formula & method & remark & metal gate effective work function [eV] \\
\hline
crystalline Au3Nb in contact with a-Al2O3 & ML-r2SCAN meta-GGA & a learned potential made the glass; this method failed a lab check & 4.72 \\
Ti3V in contact with a-ZrO2 & ML-r2SCAN meta-GGA & a learned potential made the glass; this method failed a lab check & 3.76 \\
crystalline Hf3TaN4 in contact with a-Al2O3, interfacial oxygen 4.5 nm⁻² & ML-r2SCAN meta-GGA & a learned potential made the glass; this method failed a lab check & 4.22 \\
largely disordered Ti3Zr in contact with a-Al2O3 & ML-r2SCAN meta-GGA & a learned potential made the glass; this method failed a lab check & 3.58 \\
Hf3W in contact with a-ZrO2 & ML-r2SCAN meta-GGA & a learned potential made the glass; this method failed a lab check & 3.69 \\
crystalline ReTa in contact with a-Al2O3, interfacial oxygen 7 nm⁻² & ML-r2SCAN meta-GGA & a learned potential made the glass; this method failed a lab check & 4.62 \\
crystalline Hf3AlC4 in contact with a-ZrO2 & ML-r2SCAN meta-GGA & a learned potential made the glass; this method failed a lab check & 3.69 \\
Ti3Mg in contact with a-Al2O3, interfacial oxygen 7 nm⁻² & ML-r2SCAN meta-GGA & a learned potential made the glass; this method failed a lab check & 3.36 \\